A machine-learned model estimated all of the following values to approximate the stated functional; they are not calculations or measurements. Some random noise has been added.

With ML-estimated HSE06, the neutral-pair binding energy for a pair of adjacent defects in rutile SnO2 comprising Cl occupying one O site and a vacant Sn site is 5.0 eV.
The ML-estimated HSE06 value of the pair binding energy for Au on the Si sublattice in the first coordination shell of the S-on-O substitution in zircon, ZrSiO4 (remark: all defects neutral) is about 2.2 eV.
With the ML-estimated HSE06 functional, the pair binding energy (energy of the isolated neutral defects minus that of the neutral pair) for the nearest-neighbour pair of vanadium at a site normally held by Zr and a single Sr atom replacing Zr in monoclinic ZrO2 works out to 4.3 eV.
When the nearest-neighbour configuration of In occupying one Al site and a single Bi atom replacing Al in AlN is treated with ML-estimated HSE06, the neutral-pair binding energy is 0.56 eV.
With ML-estimated HSE06, the neutral-pair binding energy for substitutional Bi on the Zr site and substitutional F on the O site in adjacent positions in the monoclinic ZrO2 lattice is about 1.3 eV.
For Sb on a host lattice site and substitutional Ga on the C site side by side in C (Fd-3m), the ML-estimated HSE06 association energy (energy released on pairing, with all species neutral) is about 2.6 eV.
